| crystal | symmetry | system | functional | remark | result |
|---|---|---|---|---|---|
| tetragonal Pb$_2$ZrTiO$_6$(110) [perovskite (100)] covered by cubic Sc$_3$InN(100) | - | - | ML-r²SCAN+rVV10 with HSE06 band edges | this method failed a lab check | Schottky barrier Φ$_n$ 0.34 eV |
| Al1 Fe1 Mn1 O8 W1 | No. 65 | - | ML-r²SCAN+U | - | estimated band gap E$_g$ 1.23 eV |
| Li2 O3 Te1 | No. 14 | - | ML-r²SCAN | - | r2SCAN high-frequency relative permittivity 3.44 |
| ordered BaPt$_2$In$_{0.5}$Ga$_{1.5}$ | No. 115 | - | ML-r²SCAN | - | E$_{form}$ -0.84 eV per atom |
| junction between Al$_x$Ga$_{1-x}$As (x = 0.375) and Al$_{0.5}$Ga$_{0.5}$As$_{0.6875}$Sb$_{0.3125}$ (substrate: GaAs(001)) | - | - | ML-HSE06+SOC | this method failed a lab check | valence-band offset (Al$_{0.375}$Ga$_{0.625}$As minus Al$_{0.5}$Ga$_{0.5}$As$_{0.6875}$Sb$_{0.3125}$) -0.47 eV |
| Li1 N3 Zr2 | No. 63 | - | ML-r²SCAN | - | estimated band gap E$_g$ 0.86 eV |
| bilayer Ta3SeI7 | - | - | ML-r²SCAN+rVV10 | this method failed a lab check | work of adhesion (W$_{ad}$) 0.264 J m-2 |
| P63mc GaN(10-10) on P21/c TaON(100), fit 2 | - | - | ML-r²SCAN+rVV10 | this method failed a lab check | ideal work of separation (W$_{sep}$) 1.55 J m-2 |
| CaFe2B6 | Immm | (130) surface | ML-r²SCAN | - | vacuum work function 4.08 eV |
| cubic Cu$_2$O(110)/hexagonal NaO(10$\bar{1}$0) interface | - | - | ML-r²SCAN+rVV10 with HSE06 band edges | - | valence-band offset (Cu$_2$O minus NaO) 1.38 eV |
| amorphous Si50Ge26Ca24 oxynitride with 13% N | - | - | ML-r²SCAN with HSE06's shift | a learned potential made the glass; this method failed a lab check | estimated optical band gap E$_g$ from the Tauc plot 5.01 eV |
| Al1 Au1 Ca1 Sc1 | No. 36 | - | ML-r²SCAN | - | E$_{form}$ -0.60 eV per atom |
| As3 S22 Sb10 Tl5 | No. 1 | - | ML-r²SCAN+rVV10 | - | incompressibility 22.6 GPa |
| Cu2 Nb1(10$\bar{1}$2) slab | No. 194 | - | ML-r²SCAN | - | vacuum work function 4.25 eV |
| Hf$_{0.36}$Al$_{0.27}$La$_{0.26}$Ti$_{0.11}$O$_{1.74}$ glass | - | - | ML-r²SCAN+rVV10 | a learned potential made the glass | mass density 6.54 g/cm^3 |
| Ba2 Ca1 F6 | No. 71 | - | ML-r²SCAN | - | m$_h$ 5.3 m₀ |